According to ML-r2SCAN+rVV10, Ba$_2$NiTiO$_5$ in #123 has an estimated electronic band gap of 0.97 eV.